Q: What does ML-r²SCAN+rVV10 give for In (110) (I4/mmm) grown on MgAl<sub>2</sub>Se<sub>4</sub> (0001) (R-3m) (remark: this method failed a lab check)?
A: The interface separation energy is 0.3 J m⁻².